Surrogate-model predictions

orthorhombic Ca2Si(100) with a β-Co(110) overlayer; ML-r2SCAN+rVV10 (remark: this method failed a lab check: work of separation); work of separation 2.03 J/m2
cubic Co2MnSi(111) with a hexagonal Hf5Ge3(0001) overlayer; ML-r2SCAN+rVV10; work of separation 4.26 J/m2
Fm-3m ErAs(100) on Aem2 Bi2TeO5(100); ML-r2SCAN+rVV10 (remark: this method failed a lab check: work of separation); work of separation 0.95 J/m2
P63/mmc MnBi(10-10) on P21/c Co2Al9(001); ML-r2SCAN+rVV10; work of separation 1.65 J/m2